# Approximate values from a learned model

crystal & method & remark & separation work [J m-2] \\
\hline
Fm-3m NaCl(100) on Ibam Ba2ZnAs2(110), fit 2 & ML-r²SCAN+rVV10 & this method failed a lab check & 0.3 \\
antimony triiodide (0001) [R$\bar{3}$] with a calcium magnesium nitride (0001) [P$\bar{3}$m1] overlayer & ML-r²SCAN+rVV10 & this method failed a lab check & 0.4 \\
Fm-3m CoSi2(111) on F-43m BeS(110) & ML-r²SCAN+rVV10 & this method failed a lab check & 0.6 \\
iron diphosphide (101) [Pnnm] with a cadmium(10$\bar{1}$1) [P6$_{3}$/mmc] overlayer & ML-r²SCAN+rVV10 & this method failed a lab check & 1.8 \\
LaRh$_{2}$(111) [Fd$\bar{3}$m] with a zirconium disilicide (010) [Cmcm] overlayer & ML-r²SCAN+rVV10 & this method failed a lab check & 3.8 \\
Ta$_{3}$B$_{2}$(100) [P4/mbm] with a MgTe$_{2}$O$_{5}$(010) [Pbcn] overlayer & ML-r²SCAN+rVV10 & this method failed a lab check & 4.1 \\
Ca$_{3}$VN$_{3}$(010) [Cmcm] with a RbTbS$_{2}$(10$\bar{1}$1) [R$\bar{3}$m] overlayer & ML-r²SCAN+rVV10 & this method failed a lab check & 0.6 \\
yttrium orthosilicate (10$\bar{1}$) [C2/c] with a dinickel silicide (100) [Pnma] overlayer & ML-r²SCAN+rVV10 & this method failed a lab check & 1.4 \\